Surrogate-model predictions

| Crystal | Symmetry | Case | Theory | Migration barrier [eV] |
|---|---|---|---|---|
| Ge | Fd-3m, no. 227 | interstitial vanadium diffusion, diamond-cubic, q = 0 | estimated DFT (r2SCAN) | 0.93 |